Task: estimate the ML-r2SCAN+rVV10 result for amorphous Hf₂₂.₅Al₁₁.₂La₂.₅O₅₉.₉N₃.₈ (remark: a learned potential made the glass).
Answer: formation energy -3.46 eV/atom

Task: estimate the ML-r2SCAN+rVV10 result for 2L-TaTe₂ (remark: this method failed a lab check).
Answer: work of separation 0.413 J/m²

Task: estimate the ML-DFT (r2SCAN) result for the (10-14) surface of Cu3Mg2AsO6 in R-3c.
Answer: ionization potential 4.78 eV

Q: What does ML-DFT (r2SCAN) give for largely disordered CrAl on amorphous ZrO2 (remark: a learned potential made the glass; this method failed a lab check)?
A: The effective work function is 3.68 eV.

Q: What does ML-DFT (r2SCAN) give for Ca₆AuN₃ in No. 11?
A: The plasma frequency is 1.55 eV.

Task: estimate the ML-DFT (r2SCAN) result for Li₃AlGeO₅ in No. 33.
Answer: electronic permittivity 2.77

Task: estimate the ML-DFT (r2SCAN) result for Hf₆Ti₂Zn₂Co₉Cu in No. 123.
Answer: plasma frequency 3.17 eV

Task: estimate the ML-r2SCAN+rVV10 result for Sc₂MgHfAs₄ in No. 10.
Answer: bulk modulus 92 GPa

Task: estimate the ML-r2SCAN+rVV10 with HSE06 band edges result for a Fm3̄m ScSb(100) contact to Pa3̄ MgTe₂(110) (remark: this method failed a lab check).
Answer: electron barrier 0.83 eV

Q: What does ML-hybrid DFT (HSE06) give for a Be interstitial in CdBeS₂ in No. 33 (remark: further charges may be stable)?
A: The transition level above valence band (0/-1) is 3.35 eV.

Q: What does ML-hybrid DFT (HSE06) give for a H interstitial defect in Ti₈Nb₈Al₇BO₄₈ in No. 2 (remark: further charges may be stable)?
A: The transition level above valence band (+1/0) is 3.68 eV.

Task: estimate the ML-DFT (r2SCAN) result for amorphous SiO2/HfO2 with an oxide layer of 50% Be and 50% P (remark: a learned potential made the glass; this method failed a lab check; the HfO2 is largely crystalline).
Answer: threshold shift -0.133 V

Q: What does ML-r2SCAN, quasi-harmonic to first order give for YOs4P12 in Im-3?
A: The mean linear thermal expansion at 300 K by r2SCAN is 6.5 10⁻⁶/K.

Task: estimate the ML-r2SCAN+rVV10 with HSE06 band edges result for I4/mmm BaO₂(001)/P3̄m1 Mg₃Sb₂(101̄1).
Answer: valence offset (film less substrate) -2.67 eV

Task: estimate the ML-r2SCAN+U result for ZnNiPdO₄ in No. 156.
Answer: hole mass 3.5 m_e

Task: estimate the ML-DFT (r2SCAN) result for a neutral Au vacancy in AuPo₂ in No. 205 (Au-rich chemical potentials).
Answer: formation energy 0.57 eV